Q: What does ML-r2SCAN+rVV10 give for the Ir3Si4(100)/CrSi2(10-10) interface (remark: this method failed a lab check)?
A: The work of separation is 3.7 J m-2.

Q: What does ML-HSE06 + SOC give for the GaP/InAs heterojunction, coherently strained to (110)-oriented GaSb (remark: this method failed a lab check)?
A: The electron barrier from the first layer into the second layer is -0.1 eV.

Q: What does ML-r2SCAN give for the (001) surface of FeNi [Pmma]?
A: The H adsorption energy (r2SCAN) is -0.6 eV.

Q: What does ML-r2SCAN with HSE06 band edges give for Ni2In3 on Si(110), with Cl segregation (remark: this method failed a lab check)?
A: The electron barrier height is 0.5 eV.

Q: What does ML-r2SCAN give for rhombohedral Ag7Nb8O24 [R3]?
A: The predicted bandgap is 0.0 eV.

Task: estimate the ML-r2SCAN result for orthorhombic Sr6Fe2Ge3B6 [Imm2].
Answer: bulk modulus B 52 GPa

Q: What does ML-r2SCAN+U give for rhombohedral CsBa2MoF6 [R3]?
A: The hole effective mass is 21 m_0.

Task: estimate the ML-r2SCAN with HSE06 band edges result for a N dopant on an O site in tetragonal boron phosphate [I-4] (in the growth that favours it most) (remark: further charges may be stable).
Answer: ΔHf (EF = E_VBM + Eg/2) 1.8 eV

Q: What does ML-HSE06 give for tetragonal Sr24Ge7O36(CO4) [I-4m2]?
A: The predicted bandgap is 4.6 eV.

Q: What does ML-r2SCAN give for Ti2VFe2Au [P1]?
A: The modulus of elasticity in shear is 60 GPa.

Task: estimate the ML-r2SCAN result for a triclinic Mn13Ge2(01-1) slab [P-1].
Answer: E_vac − EF 4.1 eV

Task: estimate the ML-HSE06 result for Sr3Ca2(MoO4)3F [P1].
Answer: predicted bandgap 1.3 eV